junction between HgZnTe (Hg fraction 0.625) and CdMgTe (Cd fraction 0.125), coherently strained to (110)-oriented CdTe / ML-HSE06 with spin–orbit coupling (remark: this method failed a lab check) / barrier height for electrons going from Hg0.625Zn0.375Te to Cd0.125Mg0.875Te 1.50 eV
junction between HgCdS (Hg fraction 0.4375) and CdS, coherently strained to (110)-oriented CdS0.3125Se0.6875 / ML-HSE06 with spin–orbit coupling (remark: this method failed a lab check) / barrier height for electrons going from Hg0.4375Cd0.5625S to CdS 0.50 eV
junction between In0.625Ga0.375As0.6875P0.3125 and InGaAs (In fraction 0.5), coherently strained to (001)-oriented In0.82Al0.18As / ML-HSE06 with spin–orbit coupling (remark: this method failed a lab check) / barrier height for electrons going from In0.625Ga0.375As0.6875P0.3125 to In0.5Ga0.5As -0.08 eV
junction between SiGe (Ge fraction 0.34375) and InGaAs (In fraction 0.25), coherently strained to (110)-oriented Si0.25Ge0.75 / ML-HSE06 with spin–orbit coupling (remark: this method failed a lab check) / barrier height for electrons going from Si0.65625Ge0.34375 to In0.25Ga0.75As 0.01 eV
junction between ZnCdTe (Zn fraction 0.0625) and Cd0.25Mg0.75Se0.25Te0.75, coherently strained to (001)-oriented CdTe / ML-HSE06 with spin–orbit coupling (remark: this method failed a lab check) / barrier height for electrons going from Zn0.0625Cd0.9375Te to Cd0.25Mg0.75Se0.25Te0.75 0.46 eV
In0.75Al0.25As/GaAs0.875Sb0.125 on GaAs0.25Sb0.75(001) / ML-HSE06 with spin–orbit coupling (remark: this method failed a lab check) / barrier height for electrons going from In0.75Al0.25As to GaAs0.875Sb0.125 -0.07 eV
junction between InAlP (In fraction 0.875) and SiGe (Ge fraction 0.8125), coherently strained to (001)-oriented In0.9375Ga0.0625P / ML-HSE06 with spin–orbit coupling (remark: this method failed a lab check) / barrier height for electrons going from In0.875Al0.125P to Si0.1875Ge0.8125 -0.24 eV
junction between InGaN (In fraction 0.25) and InAlN (In fraction 0.1875), coherently strained to (0001)-oriented GaN / ML-HSE06 with spin–orbit coupling (remark: this method failed a lab check) / barrier height for electrons going from In0.25Ga0.75N to In0.1875Al0.8125N 1.01 eV